Surrogate-model predictions

crystal & theory & work of interfacial separation [J/m^2] \\
\hline
C2/c Y2MoO6(100) on Cmcm InPO4(011) & ML-estimated r2SCAN+rVV10 & 1.5 \\
ScNi2(110) [Fd-3m] deposited on AuSn4(010) [Ccce] & ML-estimated r2SCAN+rVV10 & 2.8 \\